A fitted model's guesses (not calculations).

When Fd$\bar{3}$m YPt$_2$(100)/Fm$\bar{3}$m BaTe(100) is calculated with ML-r2SCAN+rVV10 (remark: this method failed a lab check), the work of interfacial separation is 1.2 J/m2. When Fd$\bar{3}$m LaNi$_2$(110)/Cmc2$_1$ BaZnF$_4$(010), fit 2 is calculated with ML-r2SCAN+rVV10 (remark: this method failed a lab check), the work of interfacial separation is 0.9 J/m2. When P63/mmc Ti2AlN(0001) on P42/mnm TiO2(110) is calculated with ML-r2SCAN+rVV10 (remark: this method failed a lab check), the work of interfacial separation is 3.2 J/m2. We ran ML-r2SCAN+rVV10 on Fm$\bar{3}$m Pd(100)/R3m MoS$_2$(0001) (remark: this method failed a lab check) and found that its work of interfacial separation is 1.5 J/m2. When P$\bar{3}$m1 TiSe$_2$(0001)/P$\bar{6}$m2 InSe(0001) is calculated with ML-r2SCAN+rVV10 (remark: this method failed a lab check), the work of interfacial separation is 0.3 J/m2. When I4$_1$md TaP(001)/Pm$\bar{3}$m BaSnO$_3$(110) is calculated with ML-r2SCAN+rVV10 (remark: this method failed a lab check), the work of interfacial separation is 3.7 J/m2. We ran ML-r2SCAN+rVV10 on P63/mmc BN(0001) on Pnma Sb2Se3(101) (remark: this method failed a lab check) and found that its work of interfacial separation is 0.2 J/m2. When I4/m Nb5Te4(100) on Fm-3m Au(100) is calculated with ML-r2SCAN+rVV10 (remark: this method failed a lab check), the work of interfacial separation is 1.0 J/m2. We ran ML-r2SCAN+rVV10 on R$\bar{3}$m Tl$_2$O(0001)/Fd$\bar{3}$m ZnGa$_2$O$_4$(111) (remark: this method failed a lab check) and found that its work of interfacial separation is 1.3 J/m2. When P4/mmm NbIr(110) on R-3 Zn2SiO4(11-20) is calculated with ML-r2SCAN+rVV10 (remark: this method failed a lab check), the work of interfacial separation is 2.4 J/m2. When Fm-3m Ag(111) on P63/mcm Sc5Ge3(10-10) is calculated with ML-r2SCAN+rVV10 (remark: this method failed a lab check), the work of interfacial separation is 2.4 J/m2. We ran ML-r2SCAN+rVV10 on F-43m AlSb(110) on Fm-3m CoSi2(110) (remark: this method failed a lab check) and found that its work of interfacial separation is 1.8 J/m2. We ran ML-r2SCAN+rVV10 on Pm$\bar{3}$m RuAl(110)/C2/m AlNbO$_4$(001) (remark: this method failed a lab check) and found that its work of interfacial separation is 1.1 J/m2. When Fm$\bar{3}$m PbSe(100)/C2/m MgV$_2$O$_6$(001) is calculated with ML-r2SCAN+rVV10 (remark: this method failed a lab check), the work of interfacial separation is 0.4 J/m2. We ran ML-r2SCAN+rVV10 on Pnma Ca$_2$GeO$_4$(100)/Fm$\bar{3}$m KCl(110), fit 2 (remark: this method failed a lab check) and found that its work of interfacial separation is 0.7 J/m2. We ran ML-r2SCAN+rVV10 on F$\bar{4}$3m BeS(100)/P6$_3$/mmc MoS$_2$(0001) (remark: this method failed a lab check) and found that its work of interfacial separation is 0.4 J/m2. We ran ML-r2SCAN+rVV10 on Fm$\bar{3}$m NdSe(100)/Pm$\bar{3}$m CsPbF$_3$(110) (remark: this method failed a lab check) and found that its work of interfacial separation is 0.8 J/m2. We ran ML-r2SCAN+rVV10 on Pnnm FeSe$_2$(101)/F$\bar{4}$3m CuI(100), fit 2 (remark: this method failed a lab check) and found that its work of interfacial separation is 0.6 J/m2. When Fm$\bar{3}$m Pt(100)/P6$_3$/mmc Zn(0001) is calculated with ML-r2SCAN+rVV10 (remark: this method failed a lab check), the work of interfacial separation is 3.9 J/m2. We ran ML-r2SCAN+rVV10 on I4/mcm RbN$_3$(112)/P$\bar{6}$m2 WC(10$\bar{1}$0) (remark: this method failed a lab check) and found that its work of interfacial separation is 0.7 J/m2. When Fm$\bar{3}$m LaMg$_3$(110)/Pm$\bar{3}$m YbPd(110) is calculated with ML-r2SCAN+rVV10 (remark: this method failed a lab check), the work of interfacial separation is 2.0 J/m2. We ran ML-r2SCAN+rVV10 on Fd$\bar{3}$m YNi$_2$(111)/Cm ScAl$_3$N$_4$(010) [wurtzite (11-20)] (remark: this method failed a lab check) and found that its work of interfacial separation is 2.3 J/m2. We ran ML-r2SCAN+rVV10 on C2/m Nb$_2$Se(001)/Fm$\bar{3}$m Cu(110), fit 3 (remark: this method failed a lab check) and found that its work of interfacial separation is 1.7 J/m2. When P$\bar{3}$m1 SrMg$_2$As$_2$(10$\bar{1}$1)/Fm$\bar{3}$m CsH(100), fit 3 is calculated with ML-r2SCAN+rVV10 (remark: this method failed a lab check), the work of interfacial separation is 0.5 J/m2.